Neural-network predictions for materials that may not exist.

compound  space group  case  theory  remark  result
a-Nb0.7Ta0.3O2.5 deposited on InGaAs2  -  -  ML-r2SCAN with hybrid band edges  a learned potential made the glass; this method failed a lab check  electron barrier 1.51 eV
B2CoTa2  No. 127  -  ML-r²SCAN  -  formation energy -0.68 eV/atom
ZnV2O6  C2/m  interstitial H  ML-HSE  further charges may be stable  transition level above valence band (+1/0) 2.18 eV
Sb(0001) on SnO2(100) (rutile structure)  -  -  ML-r2SCAN+rVV10 with HSE06 band edges  -  electron barrier -0.59 eV
Sr(111) on NiSi(011) (MnP structure)  -  -  ML-r2SCAN+rVV10  this method failed a lab check  work of separation 2.32 J/m²
K2HfWO6  Pbcm  -  ML-r²SCAN  -  formation energy -2.78 eV/atom
a-Nb0.52Ca0.36Si0.12O1.9  -  -  ML-r2SCAN with HSE06's shift  a learned potential made the glass; this method failed a lab check  estimated Tauc gap 4.56 eV
CdOSm3  No. 74  -  ML-r²SCAN  -  shear modulus 38.8 GPa